# Properties predicted by machine learning for materials that may not exist (not first-principles results)

Ni2VPt3 [No. 65] / ML-r2SCAN meta-GGA / E_f: -0.36 eV per atom
BaGeN2 [No. 64] / ML-r²SCAN+rVV10 / directionally averaged lattice thermal conductivity κ_l at 300 K for a monoisotopic composition (Peierls–Boltzmann equation, r2SCAN): 3.7 W m⁻¹ K⁻¹
amorphous Ni59Ge30Hf11 / ML-r2SCAN meta-GGA (remark: a learned potential made the glass) / energy of formation ΔE_f: -0.32 eV per atom
amorphous Si58Ta42 oxynitride with 36% N / ML-r²SCAN+rVV10 (remark: a learned potential made the glass) / energy of formation ΔE_f: -2.22 eV per atom
(11-1) Cu2Ga2Te3S surface [No. 5] / ML-r2SCAN meta-GGA / surface energy: 0.39 J/m2
a-Si0.75B0.19Al0.06O0.544N0.887 / ML-r2SCAN meta-GGA (remark: a learned potential made the glass) / dielectric constant κ (static): 6.53
AgCd/amorphous Al2O3 interface / ML-r2SCAN meta-GGA (remark: a learned potential made the glass; this method failed a lab check) / effective metal work function: 3.91 eV
ScMn2 [Fd-3m] / ML-DFT (PBEsol) / estimated energy band gap: 0.00 eV
ScNiGa2/β-Ga2O3(-201) metal-semiconductor junction / ML-r²SCAN with HSE06 band edges (remark: this method failed a lab check) / electron barrier height: -0.25 eV
Y2Ni4AsP3 [No. 115] / ML-HSE06 hybrid DFT / estimated energy band gap: 0.00 eV
P-3m1 Pr2O2S(01-11) on Fm-3m Cu(110), fit 3 / ML-r²SCAN+rVV10 (remark: this method failed a lab check) / work of separation: 1.28 J/m2
interface of In0.75Ga0.25As0.5625P0.4375 with AlAs, coherently strained to (001)-oriented InP / ML-HSE06 with spin–orbit coupling (remark: this method failed a lab check) / conduction-band offset (AlAs minus In0.75Ga0.25As0.5625P0.4375): 0.53 eV
Cr(110) on top of β-NaFeO2-structured LiGaO2(010) / ML-r²SCAN+rVV10 with HSE06 band edges / electron barrier height: 0.96 eV
Sr2Al2PbS6 [No. 147] / ML-HSE06 hybrid DFT / optical dielectric constant: 5.01
interface between amorphous La0.6P0.4O1.9 and GaN / ML-r²SCAN with hybrid band edges (remark: a learned potential made the glass; this method failed a lab check) / electron barrier height: 3.01 eV
Co7P25 [No. 148] / ML-r2SCAN meta-GGA / E_f: -0.40 eV per atom